Machine-learning estimates for known or invented materials (not simulated directly):

ML-r2SCAN meta-GGA run on tetragonal LaNi3Sn4 (space group P4/mmm, tetragonal) finished: LSPR quality factor −ε′/ε″ (λ = 633 nm) = 0.06
ML-r2SCAN meta-GGA run on Ca2CrAu (space group P21/m) finished: LSPR quality factor −ε′/ε″ (λ = 633 nm) = 0.38
ML-r2SCAN meta-GGA run on tetragonal PuFeBIr (space group I4/mmm, tetragonal) finished: LSPR quality factor −ε′/ε″ (λ = 633 nm) = 0.01
ML-r2SCAN meta-GGA run on Ir3Mn (space group Pm-3m) finished: LSPR quality factor −ε′/ε″ (λ = 633 nm) = 0.31
ML-r2SCAN meta-GGA run on trigonal Sr3Ca3Zn17Ge3Pd2 (space group P3m1, trigonal) finished: LSPR quality factor −ε′/ε″ (λ = 633 nm) = 0.23
ML-r2SCAN meta-GGA run on tetragonal Sr4LaZn5Ni3 (space group I4/mmm, tetragonal) finished: LSPR quality factor −ε′/ε″ (λ = 633 nm) = 0.41
ML-r2SCAN meta-GGA run on orthorhombic InMg14Zr (space group Amm2, orthorhombic) finished: LSPR quality factor −ε′/ε″ (λ = 633 nm) = 1.18
ML-r2SCAN meta-GGA run on G-phase Sc6Ni16Ge7 finished: LSPR quality factor −ε′/ε″ (λ = 633 nm) = 0.19
ML-r2SCAN meta-GGA run on La3Y6Hf2ZrO3 (space group Pm-3m) finished: LSPR quality factor −ε′/ε″ (λ = 633 nm) = 0.30
ML-r2SCAN meta-GGA run on tetragonal Nb2Ni3PtSi4 (space group P-4m2, tetragonal) finished: LSPR quality factor −ε′/ε″ (λ = 633 nm) = 0.00
ML-r2SCAN meta-GGA run on orthorhombic SrMg7Au5 (space group Imm2, orthorhombic) finished: LSPR quality factor −ε′/ε″ (λ = 633 nm) = 1.94
ML-r2SCAN meta-GGA run on tetragonal Ca2NiIn8 (space group P4/mmm, tetragonal) finished: LSPR quality factor −ε′/ε″ (λ = 633 nm) = 0.94
ML-r2SCAN meta-GGA run on Au7Al (space group Fm-3m) finished: LSPR quality factor −ε′/ε″ (λ = 633 nm) = 1.69
ML-r2SCAN meta-GGA run on orthorhombic Y4NS3 (space group Cmmm, orthorhombic) finished: LSPR quality factor −ε′/ε″ (λ = 633 nm) = 0.96
ML-r2SCAN meta-GGA run on CaSm2Th4S7 (space group P1) finished: LSPR quality factor −ε′/ε″ (λ = 633 nm) = 1.40
ML-r2SCAN meta-GGA run on orthorhombic Ba2Zr2Al4Zn3Si3Sn2 (space group Pmmm, orthorhombic) finished: LSPR quality factor −ε′/ε″ (λ = 633 nm) = 0.02